Estimated by a model fitted to DFT

| formula | theory | work of separation [J m⁻²] |
|---|---|---|
| NbGe2(10-10) covered by TaB2(10-11) | ML-estimated r²SCAN+rVV10 | 2.54 |
| Pnma PdSi(111) on Im-3m W(100) | ML-estimated r²SCAN+rVV10 | 4.97 |